Surrogate-model predictions

{"compound": "PtSb (10-10) (P63/mmc) grown on KPrO2 (10-14) (R-3m)", "method": "estimated r2SCAN+rVV10", "remark": "this method failed a lab check: work of separation", "separation work [J/m^2]": 0.57}
{"compound": "CoSi2 (110) (Fm-3m) grown on HfN (100) (Fm-3m)", "method": "estimated r2SCAN+rVV10", "separation work [J/m^2]": 2.65}
{"compound": "Nb3Si (100) (P42/n) grown on ScAlN2 (010) (Pmc21) [wurtzite (10-10)]", "method": "estimated r2SCAN+rVV10", "remark": "this method failed a lab check: work of separation", "separation work [J/m^2]": 2.93}
{"compound": "LiPb (10-11) (R-3m) grown on Nb3Si2 (100) (P4/mbm)", "method": "estimated r2SCAN+rVV10", "separation work [J/m^2]": 2.28}
{"compound": "La2BiO2 (103) (I4/mmm) grown on Rh (100) (Fm-3m)", "method": "estimated r2SCAN+rVV10", "separation work [J/m^2]": 2.34}
{"compound": "Al2O3 (100) (C2/m) grown on Ta2O5 (100) (C2/c)", "method": "estimated r2SCAN+rVV10", "separation work [J/m^2]": 1.2}
{"compound": "Fm-3m Cs2PbCl6(110) on C2/c LiTa3O8(110)", "method": "estimated r2SCAN+rVV10", "separation work [J/m^2]": 0.28}
{"compound": "P42/mnm SnO2(110) on I-42d AgInTe2(001)", "method": "estimated r2SCAN+rVV10", "separation work [J/m^2]": 1.14}